{"formula": "Ir2La3Ni", "sg": "Pnma, orthorhombic", "xc": "ML-DFT-r2SCAN", "reflectance (650 nm) [%]": 55}
{"formula": "Hf2BRh2W", "sg": "Pnma", "xc": "ML-DFT-r2SCAN", "volume [Å³ per atom]": 15}
{"formula": "GaHf5In2", "sg": "I4/mmm, tetragonal", "xc": "ML-DFT-r2SCAN", "colour CIELAB (L*)": 77}
{"formula": "Ag2Sr2Y", "sg": "P4/mbm, tetragonal", "xc": "ML-DFT-r2SCAN", "Debye temperature [K]": 181}
{"formula": "Sr2BiPt3Al4", "sg": "R3m", "xc": "ML-DFT-r2SCAN", "reflectance (dip in reflectance) [%]": 50}
{"formula": "cubic InP(111)A/perovskite YScO3(100)", "xc": "ML-r²SCAN+rVV10", "interface dipole [eV]": 0.8}
{"formula": "Pt2Ga3/CdSe(0001)", "xc": "ML-r²SCAN with HSE06 band edges", "remark": "this method failed a lab check", "hole barrier [eV]": 1.5}
{"formula": "CrCsGdMo2Na4O13", "sg": "C2/c, monoclinic", "xc": "ML-r²SCAN+U shifted to the HSE06 gap", "onset of direct absorption at 1 per μm [eV]": 4.2}